crystal, space group, method, longitudinal wave speed cL [km s⁻¹]
CaSr2Si, Pbam, ML-DFT (r2SCAN), 4.1
ZnNb6P, Pm-3, ML-DFT (r2SCAN), 5.8
ZrTa2C, P6/mmm, ML-DFT (r2SCAN), 5.1
Ir13Ni3, Amm2, ML-DFT (r2SCAN), 5.3